A machine-learned model estimated all of the following values to approximate the stated functional; they are not calculations or measurements. Some random noise has been added.

Based on ML-predicted DFT-r2SCAN, the dopant segregation energy for bismuth occupying one Si site at the Sc$_3$Si$_5$/SiGe(110) interface (remark: an idealized interface) is estimated at -1.9 eV.
Entry for the defect in Si made by adding the Cr_i defect to the Sb4V cluster: ML-predicted DFT-HSE06 capture energy (drop in energy on adding one neutral interstitial to the neutral cluster) = 1.34 eV.
When the manganese-sodium pair (Mn_i–Na_Zn) in zinc-blende ZnS (No. 216) is treated with ML-predicted DFT-HSE06, the binding energy for neutral pair from neutral constituents (positive if bound) is 3.8 eV.
Note on the S_O–Te_O complex in beta-Ga2O3: binding energy (positive if they attract) (between neutral defects) with ML-predicted DFT-HSE06 is -1.0 eV.
Using ML-predicted DFT-HSE06, we find that the binding energy Eb (neutral defects, positive = bound) for the Be_{Si}-H_{i} associate in zinc-blende SiGe (chemically ordered alloy) is about 1.8 eV.
ML-predicted DFT-r2SCAN puts the segregation energy per atom (most stable interface position minus a position inside the semiconductor) for one aluminum atom in place of a host Si atom located at the Si(100)/Mo$_3$Ge (A15) boundary (remark: an idealized interface) at about -1.52 eV.
For reference, the ML-predicted DFT-HSE06 capture energy (drop in energy on adding one neutral interstitial to the neutral cluster) for a vacancy with two Si on neighbouring lattice sites in diamond-cubic Ge (Fd-3m) after capturing the Zn_i defect is 5.34 eV.
For the Fe-Si pair (Fe(i)–Si(Ga)) in monoclinic Ga2O3, the association energy for neutral pair from neutral constituents (positive means attraction) expected from ML-predicted DFT-HSE06 is 0.02 eV.
Evaluating the sequential binding energy (energy with which the preformed neutral cluster holds one further neutral interstitial) for a complex of one vacancy and two In on adjoining lattice sites in α-germanium after capturing one chromium atom in an interstitial position with ML-predicted DFT-HSE06 gives 1.4 eV.
For a defect pair in monolayer MoTe$_2$ with a single indium atom replacing Te next to the Zr_Te substitutional defect, the pairing energy (isolated neutral defects minus neutral pair, positive if bound) expected from ML-predicted DFT-HSE06 is 1.1 eV.
